Neural-network predictions for real and hypothetical materials

| Formula | Theory | Remark | Result |
|---|---|---|---|
| AlAs/Al0.5625Ga0.4375P on GaP(001) | ML-HSE06 + spin-orbit coupling | this method failed a lab check | band offset CBM(Al0.5625Ga0.4375P) − CBM(AlAs) 0.2 eV |
| Si/Al0.75In0.25As heterostructure, coherently strained to (001)-oriented ZnSe | ML-HSE06 + spin-orbit coupling | this method failed a lab check | band offset CBM(In0.25Al0.75As) − CBM(Si) 0.6 eV |